# Learned estimates of DFT results for possibly hypothetical materials (not calculations)

According to ML-r²SCAN+rVV10 with HSE06 band edges, Pbcn W2C(010) on P63/mmc WSe2(0001) (remark: this method failed a lab check) has a Schottky barrier Φn of 0.53 eV.
At the ML-r²SCAN+rVV10 with HSE06 band edges level, an YMg(100) contact on ZnAl2Se4(100) (remark: this method failed a lab check) shows a Schottky barrier Φn of 1.06 eV.
At the ML-r²SCAN+rVV10 with HSE06 band edges level, an Ir(110) contact on Cu3VS4(110) (remark: this method failed a lab check) shows a Schottky barrier Φn of 0.77 eV.
At the ML-r²SCAN+rVV10 with HSE06 band edges level, Fm-3m PtSn2(111) on Cmcm InPO4(010) (remark: this method failed a lab check) shows a Schottky barrier Φn of 1.38 eV.